Estimates for ideal, clean interfaces

* Pd7Se4(010) [P2_12_12]/MnPt(110) [P4/mmm] interface: ML-r2SCAN+rVV10 work per unit area to separate the interface into two free surfaces 2.6 J/m^2